Predictions of a model fitted to DFT for possibly hypothetical materials (not first-principles results).

Bi2In4Se9 in P-3c1 was studied in ML-r2SCAN, where its dE_g/dP equals 30 meV/GPa.
Within ML-r2SCAN, NiRuO(AsO4) in P-1 is found to have a dE_g/dP of -3 meV/GPa.
ScYBe₃S₆ in R3̄c was studied in ML-r²SCAN+rVV10, where its dE_g/dP equals -19 meV/GPa.
HoAuS2 in P3m1 was studied in ML-r²SCAN+rVV10 (remark: 4f levels left out), where its dE_g/dP equals -34 meV/GPa.
Within ML-r²SCAN+U+rVV10, HfFeCl₇ in P1 is found to have a dE_g/dP of -68 meV/GPa.
SrZnGa2S5 in Pna21 was studied in ML-r2SCAN, where its dE_g/dP equals 28 meV/GPa.
Within ML-r2SCAN, Pb4Cu(SeO4)2(OH)6 in P-1 is found to have a dE_g/dP of -19 meV/GPa.
LiAg₅P₂O₈ in P2₁/c was studied in ML-r2SCAN, where its dE_g/dP equals 3 meV/GPa.
Within ML-r2SCAN, CdMg₃₁O₃₂ in Pm3̄m is found to have a dE_g/dP of 53 meV/GPa.
BeSbAs in P41212 was studied in ML-r2SCAN, where its dE_g/dP equals -12 meV/GPa.
CrMnMoO6 in P42nm was studied in ML-r²SCAN+U, where its dE_g/dP equals -1 meV/GPa.
Within ML-r²SCAN+rVV10, Pb₂F₃ in C2/c is found to have a dE_g/dP of -75 meV/GPa.
GaAg2YF8 in Pmmm was studied in ML-r2SCAN, where its dE_g/dP equals -8 meV/GPa.
MgSnMn3O8 in C2/m was studied in ML-r²SCAN+U, where its dE_g/dP equals -18 meV/GPa.
GaMnSr₂S₅ in P1 was studied in ML-r2SCAN, where its dE_g/dP equals -20 meV/GPa.
Within ML-r2SCAN, Ta₃O₇F in P2₁2₁2₁ is found to have a dE_g/dP of 18 meV/GPa.
GaMg₂SbO₆ in R3 was studied in ML-r2SCAN, where its dE_g/dP equals 49 meV/GPa.
SrNiRhO6 in R3 was studied in ML-r²SCAN+U, where its dE_g/dP equals -6 meV/GPa.
Be₂NaRb₇O₆ in P1̄ was studied in ML-r2SCAN, where its dE_g/dP equals 132 meV/GPa.
Within ML-r²SCAN+U, Pb₂Cu₃Be₅O₁₀ in P1̄ is found to have a dE_g/dP of -6 meV/GPa.
Bi₂Te₂Se in R3̄m was studied in ML-r²SCAN+rVV10, where its dE_g/dP equals -150 meV/GPa.
Within ML-r2SCAN, V6CoRhO18 in P-1 is found to have a dE_g/dP of -3 meV/GPa.
Within ML-r2SCAN, Nd₃La₁₃O₂₄ in P1 (remark: 4f levels left out) is found to have a dE_g/dP of 13 meV/GPa.
Rb4PbCl6 in R-3c was studied in ML-r²SCAN+rVV10, where its dE_g/dP equals -38 meV/GPa.
In5P3S3 in Pmm2 was studied in ML-r²SCAN+rVV10, where its dE_g/dP equals 40 meV/GPa.
V₉Y₅As₆O₄₅ in P1̄ was studied in ML-r2SCAN, where its dE_g/dP equals 15 meV/GPa.
Within ML-r2SCAN, Zn₄P₃H₄AuS₁₂ in P2₁ is found to have a dE_g/dP of -58 meV/GPa.
Within ML-r²SCAN+U, BaCoN₂O₈ in P2₁ is found to have a dE_g/dP of -14 meV/GPa.
BiSeI in Pnma was studied in ML-r²SCAN+rVV10, where its dE_g/dP equals -40 meV/GPa.
Cu₃Ba₄O₇ in P4₂/mmc was studied in ML-r2SCAN, where its dE_g/dP equals 6 meV/GPa.